Formula  Symmetry  Case  Functional  Remark  Result
Zn3Se2S  Cc  Cr incorporated on the Zn sublattice (Cr_Zn)  ML-hybrid DFT (HSE06)  further charges may be stable  trap level Et − Ev (−/0) 2.19 eV
FePdSi6  Pn-3  -  ML-DFT (r2SCAN)  -  formation energy per atom -0.04 eV/atom
K2Pd3S4  Fddd  neutral S vacancy, S-rich  ML-r²SCAN+rVV10  -  formation energy 2.17 eV
Cs9Nd4Al3Ag3Rh4  P-6  -  ML-DFT (r2SCAN)  -  incompressibility 13.1 GPa
GeS(100) (Pnma) covered by HfB12(100) (Fm-3m)  -  -  ML-r²SCAN+rVV10  this method failed a lab check  separation work 1.21 J/m²
Tl3Co2F7  C2  -  ML-r²SCAN+U and HSE06  -  static εr 18.8
Cs3La3Be3H24N14  C2/c  -  ML-hybrid DFT (HSE06)  -  estimated Eg 4.18 eV
Ge0.875Sn0.125/Si0.96875Ge0.03125 heterostructure on Si(001)  -  -  ML-HSE06 + spin-orbit coupling  this method failed a lab check  conduction band offset ΔEc (positive if lower in Ge0.875Sn0.125) -0.25 eV
VSn2Pt5  Pbam  -  ML-DFT (r2SCAN)  -  plasma energy ħω_p 2.36 eV
InP/InAs0.4375P0.5625 heterostructure on In0.625Al0.375As(001)  -  -  ML-HSE06 + spin-orbit coupling  this method failed a lab check  valence band offset ΔEv (positive if lower in InAs0.4375P0.5625) -0.22 eV
MnSi2  Cmce  P on Si's site  ML-r²SCAN with HSE06 band edges  further charges may be stable  trap level Et − Ev (0/+) 1.20 eV
Sc6FeBi2  P-62m  -  ML-DFT (r2SCAN)  -  average linear thermal expansion coefficient at 300 K 12.6 ppm/°C
Rb2Sc2PaS6  C2/m  -  ML-r²SCAN+rVV10  -  conduction-band effective mass 1.40 m0
RaTi2Sb2  I4/mmm  -  ML-DFT (r2SCAN)  -  plasma energy ħω_p 1.72 eV
NaSrCuBr4  P21/m  -  ML-r²SCAN+rVV10  -  formation energy per atom -1.60 eV/atom
ZrTe4  P4/mcc  (110) surface  ML-DFT (PBEsol)  -  vacuum work function 4.50 eV
film of Re on CdS(000-1)  -  -  ML-DFT (r2SCAN)  -  interface energy 1.01 J/m²
Na2FeF5  C2/c  temp. 300 K  ML-r²SCAN+U  -  lattice thermal conductivity without isotope scattering 1.36 W/(m K)
CaFe5  P6/mmm  (30-31) surface  ML-DFT (r2SCAN)  -  vacuum work function 3.42 eV
AlSb/Al0.5625Ga0.4375As heterostructure on GaAs(001)  -  -  ML-HSE06 + spin-orbit coupling  this method failed a lab check  conduction band offset ΔEc (positive if lower in AlSb) 0.40 eV
Ti3Au in contact with ZrO2  -  -  ML-DFT (r2SCAN)  a learned potential made the glass  rigid work of separation 3.84 J/m²
β-Al0.75Ga1.25O3/β-Al1.25In0.5Ga0.25O3 heterostructure on β-Al0.75Ga1.25O3(001)  -  -  an ML model of a dielectric-dependent hybrid + spin-orbit coupling  this method failed a lab check  valence band offset ΔEv (positive if lower in β-Al1.25In0.5Ga0.25O3) -0.07 eV
amorphous Ge39Ga30Zn20Ni11 oxide  -  -  ML-r²SCAN+rVV10  a learned potential made the glass  mass density ρm 4.88 g/cm^3
β-Al1.25In0.5Ga0.25O3/β-Al0.25In0.25Ga1.5O3 heterostructure on β-Ga2O3(010)  -  -  an ML model of a dielectric-dependent hybrid + spin-orbit coupling  this method failed a lab check  conduction band offset ΔEc (positive if lower in β-Al1.25In0.5Ga0.25O3) -0.41 eV
TbVO4(100) (I41/amd) covered by W(100) (Im-3m)  -  -  ML-r²SCAN+rVV10  this method failed a lab check  separation work 2.10 J/m²
Te2SO7(010) (Pmn21) covered by Ga2Se3(010) (Cc)  -  -  ML-r²SCAN+rVV10  this method failed a lab check  separation work 0.24 J/m²
ZrPtN3O6  Pm  -  ML-r²SCAN+rVV10  -  conduction-band effective mass 4.9 m0
ZnO(0001)A (P63mc) grown on Ba2Bi2O5(100) (P21/c)  -  -  ML-r²SCAN+rVV10 with HSE06 band edges  -  valence band offset ΔEv (positive if lower in Ba2Bi2O5) -0.80 eV
Nb2MoCoSi3(131) slab  Cmcm  -  ML-DFT (r2SCAN)  -  E_surf 2.30 J/m²
Zr2TaAu2  P4/nmm  -  ML-DFT (PBEsol)  -  G-modulus 52 GPa
CsSr12Mg2Co4W4O34  P4/n  -  ML-r²SCAN+U  -  formation energy per atom -2.62 eV/atom
a-(La2O3)0.277(Ta2O5)0.262(HfO2)0.462  -  -  ML-r²SCAN with HSE06's shift  a learned potential made the glass; this method failed a lab check  estimated Tauc gap 5.09 eV